Surrogate-model predictions for possibly hypothetical materials.

AlFe6Ni2Sn3Ge4 in P3m1 was studied in ML-DFT-r2SCAN, where its bulk modulus B0 equals 111 GPa.

the BaF2(110)/Cu(001) interface was studied in ML-r2SCAN+rVV10 with HSE06 band edges, where its n-type Schottky barrier height equals 3.67 eV.

the amorphous SiO2/HfO2 interface modified by an oxide layer of 75 at.% Nb and 25 at.% Ta on a cation basis was studied in ML-DFT-r2SCAN (remark: a learned potential made the glass; this method failed a lab check; the HfO2 is largely crystalline), where its threshold-voltage change (ΔVTH) equals -0.232 V.

A nickel antisite on the silicon site (Ni_Si) in monoclinic Mg3NiSi4P8 in C2 was studied in ML-r2SCAN+rVV10 with HSE06 band edges (remark: further charges may be stable), where its (0/+1) thermodynamic transition level above the valence band edge equals 0.44 eV.